Estimates from a network trained on simulations for known or invented materials (not calculations).

[ML-r2SCAN meta-GGA] Ir (iridium) [Fm-3m, #225], Ca at infinite dilution: impurity solution energy relative to its pure element = 0.84 eV